Within ML-r²SCAN+rVV10, Na3SbSe3 (P2_13, cubic) (at 300 K) is found to have a phonon thermal conductivity (κph) of 0.53 W m-1 K-1.